Values estimated by a neural network for real and hypothetical materials.

1. Al0.5625Ga0.4375As–AlAs heterointerface (substrate: GaAs(001)): ML-HSE06 + SOC (remark: this method failed a lab check) electron barrier from the first layer into the second -0.25 eV
2. ZnTe–Hg0.375Cd0.625Se heterointerface (substrate: ZnTe(110)): ML-HSE06 + SOC (remark: this method failed a lab check) electron barrier from the first layer into the second -1.58 eV
3. GaAs–Si0.6875Ge0.28125Sn0.03125 heterointerface (substrate: GaAs(001)): ML-HSE06 + SOC (remark: this method failed a lab check) electron barrier from the first layer into the second -0.34 eV
4. AlAs/In0.375Al0.625As0.5625Sb0.4375 on GaAs(001): ML-HSE06 + SOC (remark: this method failed a lab check) electron barrier from the first layer into the second 0.03 eV
5. Al0.1875Ga0.8125N–In0.125Al0.3125Ga0.5625N heterointerface (substrate: GaN(0001)): ML-HSE06 + SOC (remark: this method failed a lab check) electron barrier from the first layer into the second -0.23 eV
6. AlP–Al0.1875Ga0.8125As0.75Sb0.25 heterointerface (substrate: GaAs(001)): ML-HSE06 + SOC (remark: this method failed a lab check) electron barrier from the first layer into the second 0.55 eV
7. In0.9375Ga0.0625Sb/Hg0.5Cd0.5Te on In0.8125Ga0.1875Sb(001): ML-HSE06 + SOC (remark: this method failed a lab check) electron barrier from the first layer into the second -0.05 eV
8. GaAs0.5625Sb0.4375–InP heterointerface (substrate: In0.4375Ga0.5625As(001)): ML-HSE06 + SOC (remark: this method failed a lab check) electron barrier from the first layer into the second -0.14 eV
9. In0.125Al0.8125Ga0.0625As0.125P0.875–In0.5Al0.5P heterointerface (substrate: GaAs(001)): ML-HSE06 + SOC (remark: this method failed a lab check) electron barrier from the first layer into the second 0.24 eV
10. ZnS0.3125Te0.6875–Hg0.25Zn0.75Se heterointerface (substrate: In0.375Al0.625P(001)): ML-HSE06 + SOC (remark: this method failed a lab check) electron barrier from the first layer into the second -0.90 eV
11. AlAs0.25P0.75/Al0.1875Ga0.8125As0.5P0.5 on GaAs(001): ML-HSE06 + SOC (remark: this method failed a lab check) electron barrier from the first layer into the second 0.48 eV
12. Cd0.75Mg0.25Se–Hg0.4375Cd0.5625S0.375Te0.625 heterointerface (substrate: Hg0.625Zn0.375Te(001)): ML-HSE06 + SOC (remark: this method failed a lab check) electron barrier from the first layer into the second -0.46 eV
13. CdTe–AlAs0.0625Sb0.9375 heterointerface (substrate: InAs(001)): ML-HSE06 + SOC (remark: this method failed a lab check) electron barrier from the first layer into the second 0.48 eV
14. Si0.71875Ge0.28125–Al0.75Ga0.25As heterointerface (substrate: Si0.6875Ge0.3125(001)): ML-HSE06 + SOC (remark: this method failed a lab check) electron barrier from the first layer into the second 0.26 eV
15. CdS0.4375Se0.5625–In0.875Al0.125As heterointerface (substrate: InP(001)): ML-HSE06 + SOC (remark: this method failed a lab check) electron barrier from the first layer into the second 0.01 eV
16. AlP0.5625Sb0.4375/Ge on GaAs(001): ML-HSE06 + SOC (remark: this method failed a lab check) electron barrier from the first layer into the second 0.18 eV
17. AlAs0.5Sb0.5–In0.125Al0.875Sb heterointerface (substrate: GaAs(001)): ML-HSE06 + SOC (remark: this method failed a lab check) electron barrier from the first layer into the second -0.11 eV
18. Al0.875Ga0.125As0.9375P0.0625–In0.375Ga0.625P heterointerface (substrate: GaAs(001)): ML-HSE06 + SOC (remark: this method failed a lab check) electron barrier from the first layer into the second 0.06 eV
19. In0.3125Ga0.6875As0.75Sb0.25–InAs heterointerface (substrate: Al0.5Ga0.5As0.25Sb0.75(001)): ML-HSE06 + SOC (remark: this method failed a lab check) electron barrier from the first layer into the second -0.23 eV
20. In0.3125Al0.5Ga0.1875As–In0.6875Al0.25Ga0.0625As0.9375P0.0625 heterointerface (substrate: In0.34Al0.66As(001)): ML-HSE06 + SOC (remark: this method failed a lab check) electron barrier from the first layer into the second -0.38 eV
21. ZnS0.125Te0.875–MgS heterointerface (substrate: GaAs(001)): ML-HSE06 + SOC (remark: this method failed a lab check) electron barrier from the first layer into the second -0.03 eV
22. InAs/In0.9375Al0.0625P on GaSb(001): ML-HSE06 + SOC (remark: this method failed a lab check) electron barrier from the first layer into the second 0.54 eV
23. In0.3125Ga0.6875P–Al0.1875Ga0.8125As0.9375Sb0.0625 heterointerface (substrate: InP(001)): ML-HSE06 + SOC (remark: this method failed a lab check) electron barrier from the first layer into the second -0.17 eV
24. In0.5625Ga0.4375As0.875P0.125–In0.0625Al0.9375As0.9375Sb0.0625 heterointerface (substrate: GaP0.875Sb0.125(110)): ML-HSE06 + SOC (remark: this method failed a lab check) electron barrier from the first layer into the second 0.13 eV
25. Al0.125Ga0.875As–Si0.25Ge0.75 heterointerface (substrate: GaAs(001)): ML-HSE06 + SOC (remark: this method failed a lab check) electron barrier from the first layer into the second -0.06 eV
26. In0.625Al0.375P/Cd0.0625Mg0.9375S0.4375Se0.5625 on GaAs(110): ML-HSE06 + SOC (remark: this method failed a lab check) electron barrier from the first layer into the second 0.11 eV
27. Al0.375Ga0.625Sb–AlAs0.4375Sb0.5625 heterointerface (substrate: GaSb(001)): ML-HSE06 + SOC (remark: this method failed a lab check) electron barrier from the first layer into the second -0.18 eV
28. In0.0625Ga0.9375As/In0.625Ga0.375P on GaAs(001): ML-HSE06 + SOC (remark: this method failed a lab check) electron barrier from the first layer into the second 0.12 eV
29. Hg0.4375Zn0.5625S–In0.0625Al0.875Ga0.0625P heterointerface (substrate: InP(001)): ML-HSE06 + SOC (remark: this method failed a lab check) electron barrier from the first layer into the second 0.51 eV
30. Cd0.125Mg0.875S/AlAs0.8125P0.1875 on InP(001): ML-HSE06 + SOC (remark: this method failed a lab check) electron barrier from the first layer into the second -0.28 eV
31. Si0.75Ge0.25–Al0.625Ga0.375As heterointerface (substrate: InP(001)): ML-HSE06 + SOC (remark: this method failed a lab check) electron barrier from the first layer into the second 0.72 eV
32. MgSe/GaAs on InP(001): ML-HSE06 + SOC (remark: this method failed a lab check) electron barrier from the first layer into the second -0.77 eV